Predictions of a model fitted to DFT for known or invented materials.

[ML-r2SCAN with HSE06's shift] glassy Si-Al-B-O-N (cation ratio Si:Al:B = 56:27:17, N/(N+O) = 0.45) (remark: a learned potential made the glass; this method failed a lab check): estimated E_Tauc = 5.22 eV